Surrogate-model predictions

Formula  Case  Functional  Migration barrier [eV]
3C-SiC  interstitial Sn diffusion, q = +1  surrogate DFT (r2SCAN)  2.88
Si  migration of the Ga_Si–V_Si pair, q = +1  estimated DFT (r2SCAN)  1.47